Surrogate-model predictions

Task: estimate the estimated r2SCAN+rVV10 result for Ni$_{2}$Si (101) (Pnma)/KErTe$_{2}$ (0001) (R-3m) (remark: this method failed a lab check: work of separation).
Answer: interfacial work of separation 0.45 J/m^2

Q: What does estimated r2SCAN+rVV10 give for B$_{13}$C$_{2}$ (0001) (R-3m)/Hf (10-11) (P6$_{3}$/mmc)?
A: The interfacial work of separation is 5.04 J/m^2.

Task: estimate the estimated r2SCAN+rVV10 result for Cr$_{3}$C$_{2}$ (001) (Pnma)/TaN (10-11) (P-62m).
Answer: interfacial work of separation 4.11 J/m^2

Q: What does estimated r2SCAN+rVV10 give for Ir (001) on top of MgTiO$_{3}$ (0001) (remark: this method failed a lab check: a work of adhesion's change between two substrates)?
A: The interfacial work of separation is 1.03 J/m^2.

Q: What does estimated r2SCAN+rVV10 give for NdHg (111) (Pm-3m)/ZrTe (10-10) (P-6m2)?
A: The interfacial work of separation is 1.24 J/m^2.

Task: estimate the estimated r2SCAN+rVV10 result for Ti (10-10) (P6$_{3}$/mmc)/Ba$_{2}$CaWO$_{6}$ (001) (I4/m) (remark: this method failed a lab check: work of separation).
Answer: interfacial work of separation 2.61 J/m^2

Task: estimate the estimated r2SCAN+rVV10 result for Co (0001) (P6$_{3}$/mmc)/YB$_{6}$ (111) (Pm-3m).
Answer: interfacial work of separation 3.05 J/m^2

Task: estimate the estimated r2SCAN+rVV10 result for ZrIr$_{3}$ (100) (Pm-3m)/SrMg$_{2}$Sb$_{2}$ (0001) (P-3m1) (remark: this method failed a lab check: work of separation).
Answer: interfacial work of separation 2.91 J/m^2

Q: What does estimated r2SCAN+rVV10 give for Pmc21 ScAlN2(100) [wurtzite (11-20)] on F-43m InSb(110)?
A: The interfacial work of separation is 0.72 J/m^2.

Q: What does estimated r2SCAN+rVV10 give for AcH$_{2}$ (110) (Fm-3m)/NbRu (110) (P4/mmm)?
A: The interfacial work of separation is 2.55 J/m^2.

Task: estimate the estimated r2SCAN+rVV10 result for Li (110) (Im-3m)/Si (110) (Fd-3m) (remark: this method failed a lab check: work of separation).
Answer: interfacial work of separation 2.48 J/m^2

Q: What does estimated r2SCAN+rVV10 give for Y$_{2}$C (10-14) (R-3m)/Tb (10-11) (P6$_{3}$/mmc)?
A: The interfacial work of separation is 1.8 J/m^2.

Q: What does estimated r2SCAN+rVV10 give for PtGe$_{2}$ (110) (Pnnm)/NdS (100) (Fm-3m)?
A: The interfacial work of separation is 1.4 J/m^2.

Q: What does estimated r2SCAN+rVV10 give for Mo$_{2}$N (001) (I4$_{1}$/amd)/KPrO$_{2}$ (0001) (R-3m) (remark: this method failed a lab check: work of separation)?
A: The interfacial work of separation is 0.45 J/m^2.

Q: What does estimated r2SCAN+rVV10 give for Ni$_{3}$Sn$_{4}$ (100) (C2/m)/BaS$_{3}$ (001) (P-42$_{1}$m) (remark: this method failed a lab check: work of separation)?
A: The interfacial work of separation is 1.51 J/m^2.

Task: estimate the estimated r2SCAN+rVV10 result for SrCaSn (001) (Pnma)/CsPbBr$_{3}$ (010) (Pnma).
Answer: interfacial work of separation 1.1 J/m^2